IrGaV2MnBa2O10 (#62) | ML-DFT-r2SCAN | bulk modulus: 119 GPa
film of monoclinic HfSe3(001) on hexagonal BN(0001) | ML-r²SCAN+rVV10 (remark: this method failed a lab check) | work of separation: 0.30 J/m²
amorphous Al2O3/La2O3-doped SiO2 (11.4 mol% Al2O3 and 2.9 mol% La2O3) | ML-DFT-r2SCAN (remark: a learned potential made the glass) | predicted gap with tail states: 4.51 eV
amorphous Bi2O3-Nb2O5-ZnO-Al2O3 (26.1 mol% ZnO, 17.4 mol% Nb2O5 and 11.3 mol% Al2O3, balance Bi2O3) | ML-r²SCAN+rVV10 (remark: a learned potential made the glass) | formation energy: -1.99 eV/atom
ZnFe6Si (#123) | ML-DFT-r2SCAN | bulk modulus: 168 GPa
Li2AcRhH8 (Fdd2), (111) surface | ML-DFT-r2SCAN | ionization potential: 4.86 eV
MgNiAs2O7 (10-3) (#14) | ML-DFT-r2SCAN | ionization potential: 7.31 eV
Na8N2Te (I41md), interstitial N | ML-DFT-HSE06 (remark: further charges may be stable) | transition level above valence band (+1/0): 1.19 eV
TiCuN2 (#156) | ML-DFT-HSE06 | predicted band gap: 0.00 eV
HfMn/a-ZrO2 gate stack, interfacial oxygen 2 nm⁻² | ML-DFT-r2SCAN (remark: a learned potential made the glass; this method failed a lab check) | effective work function: 3.65 eV
RuGa5Ta7Hf14O11 (#194) | ML-DFT-r2SCAN | shear modulus: 112 GPa
CuGa2O4 (#139), O vacancy diffusion, ion charge: -2, path: the easiest | ML-r²SCAN on a learned potential's paths | migration barrier: 0.71 eV